Surrogate-model predictions

surrogate r2SCAN+rVV10 predicts that the RbBr(110) [Fm3̄m]/BAs(110) [F4̄3m] interface has a work of separation of 0.45 J/m².